Machine-learning estimates for possibly hypothetical materials (not first-principles results):

We ran ML-r2SCAN+rVV10 on the Rb₂SeS₄(121) surface (I4/m) and found that its surface energy is 0.29 J/m².
We ran ML-r²SCAN on Bi₂Cr₃O₁₂ (C2/c) and found that its electronic permittivity is 5.16.
When ThCu₄Zn (F-43m) is calculated with ML-DFT-LDA, the shear modulus is 47.4 GPa.
When Fm-3m Rb2O(110) on Cmc21 Bi2SiO5(110) is calculated with ML-r2SCAN+rVV10 with HSE06 band edges, the valence offset (film less substrate) is 1.96 eV.
When the CaCu₂Si(10-14) surface (R-3m) is calculated with ML-r²SCAN, the surface energy is 1.03 J/m².
We ran ML-HSE06+SOC on the aluminum antimonide/InAlSb (In content 12.5%) interface, pseudomorphic on InAs₀.₉₃₇₅Sb₀.₀₆₂₅(110) (remark: this method failed a lab check) and found that its hole barrier from the first layer into the second is -0.11 eV.
We ran ML-r²SCAN on the LaNi₃/Ga₂AsSb(001) contact and found that its interface energy is -1.06 J/m².
When BaSrTi₂O₆ (BST50) (I4mm) is calculated with ML-r2SCANh (remark: without LO-TO splitting), the top optical phonon is 808 cm⁻¹.
We ran ML-r2SCAN with HSE06's shift on amorphous Si50La30B20 oxynitride with 49% N (remark: a learned potential made the glass; this method failed a lab check) and found that its predicted Tauc gap is 4.37 eV.
When cobalt(0001) on ruthenium diboride (110) (ruthenium diboride structure) is calculated with ML-r2SCAN+rVV10 (remark: this method failed a lab check), the work of separation is 4.26 J/m².
When dilute-limit Sn incorporation in Ir (iridium) (Fm-3m) is calculated with ML-r²SCAN, the heat of solution from its element is 0.57 eV.
We ran ML-r²SCAN on ZrSi₂O₆ (Fd-3m) (remark: without LO-TO splitting) and found that its top optical phonon is 1037 cm⁻¹.
We ran ML-r²SCAN on Ho₄Co₇Ge₆ (Im-3m) and found that its energy of formation is -0.50 eV per atom.
We ran an ML model of a dielectric-dependent hybrid+SOC on Sr0.5Ca0.5TiO3/LaScO3 on Ba0.5Ca0.5Hf0.25Sn0.75O3(001) (remark: this method failed a lab check) and found that its hole barrier from the first layer into the second is 0.31 eV.
We ran ML-r²SCAN on the YRuSi₂(100) surface (P2₁/m) and found that its surface energy is 1.55 J/m².
When vanadium vacancy diffusion in V (vanadium) (Im-3m) (path: the easiest) is calculated with ML-r2SCAN on a learned potential's paths, the migration barrier is 0.50 eV.